Crystal & Method & Remark & Result \\
\hline
Co₂Si/InAs(001) metal-semiconductor junction & ML-r²SCAN & - & interface energy 1.54 J/m^2 \\
C2/c Y₂SiO₅(101̄) with a Pm3̄m AuZn(110) overlayer & ML-r²SCAN+rVV10 & this method failed a lab check & interface separation energy 0.93 J/m^2 \\
ScIn3 on AlAs(001) & ML-r²SCAN & - & interface energy 0.36 J/m^2 \\
Al₃₃.₇Si₆.₈Y₂.₁O₃₇.₃N₂₀.₁ glass & ML-r²SCAN+rVV10 & a learned potential made the glass & density 3.21 g/cm3 \\